Machine-learning estimates, not calculations

Calculations on cubic SnF3(110) with a tetragonal CdSnAs2(110) overlayer with ML-r²SCAN+rVV10 yield an interfacial work of separation of 0.49 J m-2.
Calculations on an Ir(111)/WSi2(001) stack with ML-r²SCAN+rVV10 (remark: this method has passed no lab check, and failed one on pairs that react) yield an interfacial work of separation of 4.69 J m-2.
Calculations on hexagonal Ti(10-11) with a tetragonal Mo3B2(100) overlayer with ML-r²SCAN+rVV10 yield an interfacial work of separation of 5.6 J m-2.
Calculations on Fm-3m Co2FeAl(111) on Fd-3m Si(111) with ML-r²SCAN+rVV10 (remark: this method failed a lab check: work of separation) yield an interfacial work of separation of 4.4 J m-2.
Calculations on Cmmm Nb5B6(010) on Pmc21 AlGaN2(010) [wurtzite (10-10)] with ML-r²SCAN+rVV10 (remark: this method failed a lab check: work of separation) yield an interfacial work of separation of 3.1 J m-2.
Calculations on Cmcm HfSi2(010) on P6/mmm CoSn(10-10) with ML-r²SCAN+rVV10 yield an interfacial work of separation of 3.3 J m-2.
With ML-r²SCAN+rVV10, we obtain for tetragonal LaCuOSe(101) with a hexagonal Co(10-10) overlayer (remark: this method failed a lab check: work of separation) an interfacial work of separation of 1.8 J m-2.
Calculations on tetragonal Ti5Se4(110) with a tetragonal TaRu(101) overlayer with ML-r²SCAN+rVV10 yield an interfacial work of separation of 2 J m-2.
Calculations on orthorhombic BiVO4(010) with a γ-Ni(110) overlayer with ML-r²SCAN+rVV10 (remark: this method failed a lab check: work of separation) yield an interfacial work of separation of 1.59 J m-2.
With ML-r²SCAN+rVV10, we obtain for body-centered cubic Li(111) with a hexagonal Sr(10-11) overlayer an interfacial work of separation of 0.8 J m-2.
Calculations on a Pt(001)/Zr-ended ZrB2(0001) stack with ML-r²SCAN+rVV10 (remark: this method has passed no lab check, and failed one on pairs that react) yield an interfacial work of separation of 6.65 J m-2.
Calculations on trigonal SrSb2O6(11-20) with a MgCu2-type ZrW2(111) overlayer with ML-r²SCAN+rVV10 (remark: this method failed a lab check: work of separation) yield an interfacial work of separation of 4.48 J m-2.
With ML-r²SCAN+rVV10, we obtain for cubic ScPtSb(100) with a trigonal NiTe2(0001) overlayer (remark: this method failed a lab check: work of separation) an interfacial work of separation of 1.03 J m-2.
Calculations on cubic Ge(110) with an orthorhombic AgCuS(110) overlayer with ML-r²SCAN+rVV10 yield an interfacial work of separation of 1.13 J m-2.
With ML-r²SCAN+rVV10, we obtain for P4/mmm NbIr(100) on P42/mnm ZnF2(100) (remark: this method failed a lab check: work of separation) an interfacial work of separation of 2.23 J m-2.
With ML-r²SCAN+rVV10, we obtain for tetragonal Y2BiO2(001) with a cubic LuRh2(100) overlayer an interfacial work of separation of 2.97 J m-2.